LiMgNb3O6 (space group P6_322)
functional: ML-HSE06
electronic permittivity: 7.43